Machine-learning estimates, not calculations

The Na_Al-W_Al associate in α-aluminum(III) oxide was studied in ML-predicted DFT-HSE06, where its binding energy (positive if they attract) (Na_Al(-1) + W_Al(+3) → Na_Al–W_Al(+2)) equals 1.72 eV.
The Be_Ga-O_i associate in β-gallium sesquioxide was studied in surrogate DFT-HSE06, where its binding energy (positive if they attract) (Be_Ga(-1) + O_i(-2) → Be_Ga–O_i(-3)) equals -0.6 eV.
Within estimated DFT-HSE06, an interstitial fluorine atom neighboring an interstitial vanadium atom in monoclinic hafnium(IV) oxide is found to have a binding energy (positive if they attract) (Fermi level at mid-gap) of 0.83 eV.
Within ML-DFT-HSE06, Be on Zn's site next to Mg on Zn's site in wurtzite ZnO (P63mc) is found to have a binding energy (positive if they attract) (between neutral defects) of -0.01 eV.